Surrogate-model predictions

crystal  system  theory  result
monoclinic HfO2  nearest-neighbour configuration of an interstitial Ni atom and a single F atom replacing O  ML-predicted HSE06  equilibrium binding energy at mid-gap -0.18 eV
4H-SiC  interstitial Na atom directly beside a single Ni atom replacing Si  ML-HSE06  binding energy evaluated at mid-gap 0.84 eV